Surrogate-model predictions

monoclinic HfO2 (P21/c), first-neighbour pair formed by P on the O sublattice and Ta at a site normally held by Hf | estimated HSE06 (remark: shallow levels aren't counted) | +2/0 level relative to the VBM: 2.17 eV
wurtzite ZnO (P63mc), P_O substitutional defect and In occupying one Zn site side by side | surrogate HSE06 (remark: shallow levels aren't counted) | transition level above valence band (+1/0): 0.84 eV
C (Fd-3m), nearest-neighbor pair of a carbon atom at an interstitial site and indium substituting for carbon | ML-predicted HSE06 (remark: shallow levels aren't counted) | +2/+1 ionization level above the VBM: 0.72 eV
monoclinic ZrO2 (P21/c), complex of Se on the O site and a vacant O site | ML-estimated HSE06 (remark: shallow levels aren't counted) | ε(+4/+2) − E_V: 1.32 eV
tetragonal SrTiO3 (I4/mcm), one Mn atom in place of a host Ti atom and Al at a site normally held by Ti side by side | estimated HSE06 (remark: shallow levels aren't counted) | transition level above valence band (-1/-2): 1.68 eV
HfSiO4 (I41/amd), nearest-neighbour configuration of Y at a site normally held by Hf and Ag occupying one Si site | ML-predicted HSE06 (remark: shallow levels aren't counted) | location of ε(-1/-2) above the valence band edge: 1.64 eV
wurtzite GaN (P63mc), Ge on Ga's site next to interstitial C | ML-predicted HSE06 (remark: shallow levels aren't counted) | ε(+1/0) above the valence band maximum: 2.32 eV
wurtzite AlN, nearest-neighbour pair of the As_N substitutional defect and the Li_Al substitutional defect | surrogate HSE06 (remark: shallow levels aren't counted) | (+4/+3) level measured from the valence band maximum: 0.69 eV
2H-WSe2, Ta on the W sublattice and substitutional Ti on the W site side by side | surrogate HSE06 (remark: shallow levels aren't counted) | (-1/-2) level measured from the valence band maximum: 0.65 eV
bixbyite Sc2O3, Ta_Sc-H_i pair | estimated HSE06 (remark: shallow levels aren't counted) | energy of the -1/-2 transition above the valence band top: 5.65 eV
zinc-blende GaAs, Ba at a Ga site next to Te replacing an As atom | ML-estimated HSE06 (remark: shallow levels aren't counted) | location of ε(+1/0) above the valence band edge: 0.1 eV
4H-SiC, O_i interstitial beside substitutional manganese on the carbon sublattice | ML-estimated HSE06 (remark: shallow levels aren't counted) | ε(+1/0) above the valence band maximum: 1.73 eV
bulk 2H-MoS2, 1NN complex of the C_i defect with Re occupying one Mo site | surrogate HSE06 (remark: shallow levels aren't counted) | location of ε(+2/+1) above the valence band edge: 0.18 eV
2H-tungsten disulfide (P63/mmc), O dopant on a S site complexed with an interstitial vanadium atom | estimated HSE06 (remark: shallow levels aren't counted) | transition level above valence band (0/-1): 1.5 eV
alpha-Al2O3 (R-3c), nearest-neighbour pair of N at an interstitial site and the F_i defect | ML-estimated HSE06 (remark: shallow levels aren't counted) | -1/-2 thermodynamic level (from VBM): 4.12 eV
rutile TiO2, Te on O's site next to Zn on Ti's site | estimated HSE06 (remark: shallow levels aren't counted) | ε(+6/+4) above the valence band maximum: 0.55 eV
rutile SnO2, Na substituting for Sn directly beside Ta substituting for Sn | ML-predicted HSE06 (remark: shallow levels aren't counted) | -1/-2 charge-state transition energy above the VBM: 1.3 eV
zinc-blende InP, nearest-neighbour configuration of As at a site normally held by In and the La_In substitutional defect | surrogate HSE06 (remark: shallow levels aren't counted) | transition level above valence band (+1/0): 0.83 eV
zircon (ZrSiO4), nearest-neighbour configuration of the C-on-Zr substitution and the V_Zr defect | ML-estimated HSE06 (remark: shallow levels aren't counted) | (-2/-4) level measured from the valence band maximum: 2.19 eV
diamond cubic Si (Fd-3m), phosphorus substituting for silicon beside carbon replacing a silicon atom | estimated HSE06 (remark: shallow levels aren't counted) | transition level above valence band (0/-1): 0.89 eV
zinc-blende SiGe, N replacing a Ge atom paired with Sn in place of one Ge atom, an ordered alloy | surrogate HSE06 (remark: shallow levels aren't counted) | transition level for +1/0 relative to the VBM: 0.37 eV
BN (F-43m), single Hf atom replacing B adjacent to Si on the B sublattice | ML-HSE06 (remark: shallow levels aren't counted) | transition level above valence band (-1/-2): 5.73 eV
zinc-blende GaP, Sc on Ga's site next to W on Ga's site | ML-predicted HSE06 (remark: shallow levels aren't counted) | transition level above valence band (+2/+1): 0.55 eV
hexagonal La2O3, nearest-neighbor pair of Ti at a La site and an Al_La substitution | surrogate HSE06 (remark: shallow levels aren't counted) | thermodynamic +1/0 level above the valence band: 3.98 eV
InGaZnO4 (P2/m), antimony on the indium site paired with an indium interstitial, an ordered alloy | ML-predicted HSE06 (remark: shallow levels aren't counted) | transition level above valence band (+5/+3): 1.8 eV
α-quartz SiO2, C on Si's site next to Li on Si's site | ML-predicted HSE06 (remark: shallow levels aren't counted) | ε(+2/+1) referenced to the valence band edge: 0.53 eV
beta-Si3N4 (P63/m), Al on Si's site next to Sb on Si's site | ML-HSE06 (remark: shallow levels aren't counted) | +1/0 charge-state transition energy above the VBM: 0.09 eV
beta-Ga2O3 (C2/m), fluorine interstitial beside an oxygen vacancy | ML-predicted HSE06 (remark: shallow levels aren't counted) | position of the +1/-1 level above the VBM: 3.46 eV
bixbyite In2O3, Be_In-Li_i complex | ML-predicted HSE06 (remark: shallow levels aren't counted) | E(+1/0) − E_VBM: 0.73 eV
Hf0.5Zr0.5O2 in hafnia's polar orthorhombic form, with Hf and Zr in alternate (001) planes, Be_Zr-Sc_Hf pair | ML-HSE06 (remark: shallow levels aren't counted) | -1/-3 level, VBM-referenced: 1.75 eV
cuprite (Cu2O), N on O's site next to interstitial Cl | surrogate HSE06 (remark: shallow levels aren't counted) | 0/-1 ionization level above the VBM: 1.71 eV
wurtzite BeO, complex of La substituting for Be and a Nb atom occupying a Be site | ML-estimated HSE06 (remark: shallow levels aren't counted) | transition level above valence band (0/-1): 7.93 eV